Surrogate-model predictions

Fm-3m NbN(100) on Pmmn Ag3Sn(001) by ML-r²SCAN+rVV10 → work per unit area to separate the interface into two free surfaces 1.29 J m-2
rhombohedral CdCl2 (0001)/rhombohedral RbDyO2 (10-14) by ML-r²SCAN+rVV10 → work per unit area to separate the interface into two free surfaces 0.35 J m-2
rhombohedral HgIn (11-20)/bcc V (100) by ML-r²SCAN+rVV10 → work per unit area to separate the interface into two free surfaces 2.82 J m-2
hexagonal Sc5Si3 (0001)/cubic MgAu (110) by ML-r²SCAN+rVV10 → work per unit area to separate the interface into two free surfaces 2.1 J m-2
tetragonal TiAl (001)/trigonal Ag2F (01-11) by ML-r²SCAN+rVV10 → work per unit area to separate the interface into two free surfaces 3.74 J m-2
tetragonal HfH2 (112)/hexagonal Nb4AlC3 (0001) by ML-r²SCAN+rVV10 → work per unit area to separate the interface into two free surfaces 2.91 J m-2
CrB-type NiB (111)/tetragonal BAsO4 (100) by ML-r²SCAN+rVV10 (remark: this method failed a lab check: work of separation) → work per unit area to separate the interface into two free surfaces 0.84 J m-2
Sn-terminated Zr2SnC (0001) (211 MAX structure)/In (101) interface by ML-r²SCAN+rVV10 (remark: this method has passed no lab check, and failed one on pairs that react) → reversible work per unit area to separate the interface into two free surfaces 1.42 J m-2